Predictions of a model fitted to DFT for real and hypothetical materials:

Li2AtBr in P3m1, No. 156
functional: ML-r2SCAN+rVV10
estimated spin-orbit-corrected direct band-gap energy: 2.87 eV

ZrBi2Te6S in R-3m
functional: ML-r2SCAN+rVV10
phonon free energy Fph(100 K): 9.4 meV per atom

BaGe2Sb2 in P42mc, No. 105
functional: ML-r2SCAN+rVV10
first moment of the normalized phonon density of states: 120 cm^-1

TiN on 6H-SiC (000-1)
functional: ML-r2SCAN with HSE06 band edges
remark: this method failed a lab check
p-SBH: 1.97 eV

W2SeS3 in Pm, No. 6, point defect H(i)
functional: ML-HSE
remark: further charges may be stable
donor level (+1/0) below Ec: 0.38 eV

RuSi4P4 in P1, No. 1
functional: ML-r²SCAN
⟨ħω_LO⟩: 46.5 meV

CoHC5O4 in C2/m, No. 12, at 300 K
functional: ML-r²SCAN
lattice thermal diffusivity: 1.90 mm²/s

ScAlSiO5 in C2/c, No. 15, neutral point defect V(O), O-rich
functional: ML-r²SCAN
ΔM_tot: 0.00 μ_B

Ta5W4Cu in P4/mmm, No. 123
functional: ML-r²SCAN
compressional wave velocity: 4.43 km s⁻¹

Na2Cu2Ge4O11 in P-1, No. 2
functional: ML-r²SCAN
ΘD from the first moment of the phonon DOS: 718 K

Ti3Mo2Pd18W in P-6m2, No. 187
functional: ML-r²SCAN
ħω_p (intraband, unscreened): 2.62 eV

Zr3Co3Tl in Cmcm, No. 63
functional: ML-r²SCAN
highest plasma frequency ωp in any direction: 3.02 eV